{"formula": "BaCu₂S₄Si", "sg": "C222₁", "xc": "ML-r2SCAN and r2SCAN+rVV10", "electronic dielectric constant": 5.90}